At the ML-r²SCAN, quasi-harmonic to first order level, Tl2MnAs2S5 in Pnn2, orthorhombic shows an αV/3 at 300 K (r2SCAN) of 21.4 ×10⁻⁶ K⁻¹.

At the ML-DFT (r2SCAN) level, CuP2O4 in P42/mbc shows an αV/3 at 300 K of 20.5 ×10⁻⁶ K⁻¹.